These notes report only estimates from a machine-learned model of what the named methods would give, not calculations or measurements. Some random noise has been added.

As for Rh(111) in contact with TiO2(101) (rutile structure) across an interface containing 0.47 ML of S (remark: this method failed a lab check: a work of adhesion's change between two substrates), the separation energy per unit area (after relaxation, impurity kept on the side that minimizes the energy) with ML-r2SCAN+rVV10 comes out at about 0.55 J/m².
If you need the impurity-modified work of separation for Cr(110)/SiO2(101) (α-cristobalite structure) with 4.1e14 Si atoms per square centimetre between film and substrate (remark: not checked against measurements), ML-r2SCAN gives 0.1 J/m2.
System: the In2MgV cluster in silicon; functional: ML-HSE06; total complex binding energy (summed formation energies of the neutral constituents minus that of the neutral cluster): about 5.28 eV.
In ML-HSE06, the binding energy (cost of moving the two defects far apart, all species neutral) associated with Hf at an interstitial site in the first coordination shell of the Ti interstitial in AlN is 0.4 eV.
